Estimates, from a fitted model

For each compound: ML-estimated lattice constant a [ångströms]; ML-estimated average volume per atom [Å³ per atom]; ML-estimated melting point [kelvin]
Ag0.32Pt3.68 (Pm-3m, cubic): 6.4, 15.11, 1831
Ba3Al2Ge3O12 (Ia-3d, cubic): 11.4, 13.51, 1824
Yb7MgCo4Ge12 (P4/m): 9.6, 18.34, 1340
Pd2Sb (P4/nmm, tetragonal): 5.75, 16.96, 1229
As2HoAgZn (P-3m1): 4.21, 20.8, 1424
Al0.54Ga0.46As (F-43m): 5.59, 22.7, 1543
Nb2Ge0.46As0.54C (P6_3/mmc, hexagonal): 3.28, 14.01, 2421
Ag1.7Rb0.3F (P-3m1, trigonal): 4.89, 17.40, 907
LaHfGe (P4/nmm, tetragonal): 4.30, 25.0, 2038
Tm3GaO (Pm-3m, cubic): 4.59, 19.75, 1935
Ba0.06Gd3InFe0.94S7 (P6_3, hexagonal): 10.2, 21.7, 1609
Sr0.82Nd1.18NiO4 (I4/mmm, tetragonal): 3.83, 12.76, 1896
MgGe2 (P-3m1): 4.04, 21.1, 918
CaB2O3F2 (P31m): 5.30, 9.59, 1159
RbNbSi3O9 (P-6c2, hexagonal): 7.0, 14.53, 1630
Rb2Ba2Na4O5 (P4_2/mnm, tetragonal): 5.87, 19.11, 1176